| crystal | space group | functional | remark | predicted minimum vertical gap between the valence and conduction bands [eV] |
|---|---|---|---|---|
| Al17O21N3 | Cm, no. 8 | ML-hybrid DFT (HSE06) | - | 5.7 |
| SrMn2Ni2O8 | C2/m, no. 12 | ML-r2SCAN+U | - | 1.3 |
| PbSn2O6 | Pbcn | ML-hybrid DFT (HSE06) | - | 2.0 |
| Cu2Po2O5Br2 | P-4 | ML-DFT (r2SCAN) | - | 1.2 |
| ZrP8O18 | C2/c, no. 15 | ML-hybrid DFT (HSE06) | - | 5.0 |
| NiMnAu2O6 | C2/c | ML-r2SCAN+U | - | 0.7 |
| Li3SbO3 | R3c, no. 161 | ML-DFT (r2SCAN) | - | 4.0 |
| KSb2Cl7 | Pna21, no. 33 | ML-r2SCAN+rVV10 | - | 3.5 |
| fluor-topaz (Al2SiO4F2) | - | ML-DFT (r2SCAN) | - | 7.0 |
| MgBi2SnO6 | P1 | ML-DFT (r2SCAN) | - | 3.4 |
| As4S3 | P-1, no. 2 | ML-hybrid DFT (HSE06) | - | 2.6 |
| BaGaSi5O2N7 | P1, no. 1 | ML-DFT (r2SCAN) | - | 4.4 |
| K3Ta3O6(BO3)2 | P31m | ML-DFT (r2SCAN) | - | 3.4 |
| Nd2Cu(SeO3)4 | P21/c | ML-r2SCAN+U | 4f levels left out | 2.7 |
| TbWO4Br | P-1, no. 2 | ML-hybrid DFT (HSE06) | 4f levels left out | 3.9 |
| Rb2Cu2SnO4 | Fddd, no. 70 | ML-DFT (r2SCAN) | - | 1.7 |
| Rb2Sr2PuO6 | C2/m, no. 12 | ML-r2SCAN+U | - | 1.5 |
| Bi11MnO11(SO3)6Cl | P1, no. 1 | ML-hybrid DFT (HSE06) | - | 3.4 |
| In4SnS7 | Pc, no. 7 | ML-r2SCAN+rVV10 | - | 2.2 |
| C10H14ClPa3O2 | Cc, no. 9 | ML-hybrid DFT (HSE06) | - | 2.5 |
| ordered Ba0.5Ca0.5P | Fm-3m, no. 225 | ML-r2SCAN+rVV10 | - | 1.0 |
| Li2HfAl2Te2O12 | P21/m, no. 11 | ML-hybrid DFT (HSE06) | - | 4.4 |
| PaCd2FeTe3Se3 | Pm, no. 6 | ML-hybrid DFT (HSE06) | - | 1.0 |
| Zr3N4 | P63/m, no. 176 | ML-DFT (r2SCAN) | - | 1.7 |
| GdHoO3 | Pnma, no. 62 | ML-r2SCAN+U | 4f levels left out | 4.8 |
| C5H5ClCuN3O2 | P21/c, no. 14 | ML-hybrid DFT (HSE06) | - | 1.9 |
| Ac2CuWO6 | C2/m, no. 12 | ML-hybrid DFT (HSE06) | - | 1.8 |
| Al4GeTe7 | Pc, no. 7 | ML-hybrid DFT (HSE06) | - | 2.3 |
| Mg4Ni3O7 | C2/m, no. 12 | ML-DFT (r2SCAN) | - | 3.2 |
| LaLuSe3 | Cmcm | ML-r2SCAN+rVV10 | - | 1.0 |
| In10Co12Cu2O37 | P-3m1, no. 164 | ML-r2SCAN+U | - | 0.6 |
| BiFeHfO6 | P42nm, no. 102 | ML-r2SCAN+U | - | 1.4 |